Estimates, from a fitted model

Table. ML-estimated thermal conductivity [W/mK].
Cl5Tl3Zn = 0.438
Pr3Si2Se8Cl = 0.69
Ti3W0.1Au0.9 = 12.7
Ca1.008Mg0.984Fe0.005Mn0.0007Cu0.0023C2O6 = 5.8
CsMnSe2 = 1.03
KMo2O8Y = 3.06
CaH4O6W = 1.68
V1.5Cr1.5Si = 12.0
CrScTe3 = 1.54
Cl6Te = 1.12
O7Yb4Zn = 3.81
CoSn3As4 = 9.2
Cu0.68Ag0.24Na0.06InTe2 = 1.38
MnTe4Y2 = 1.70
TlAg9S5 (space group R-3c) = 0.229
O5Zr = 3.43
Ba5Ga2Sb6 = 0.91
CsHgSb2 = 0.78
As2BaGe (space group I-42d, No. 122) = 2.47
Cd0.76Mn0.24Te = 1.96
RbPSrS4 = 1.05
Al0.01B0.99Lu = 22.8
B3Ba4DyO10 = 1.50
Cl2O4PTl5 = 0.57
CoPtSb = 14.3
Hf2O7Yb2 = 2.67
MgNiP = 15.7
SbSe = 1.03
Y0.33Al0.67N = 6.8
ClN5O14 = 1.83
Sc1.73Yb0.27Si2O7 = 5.9
FeSnI7 = 0.66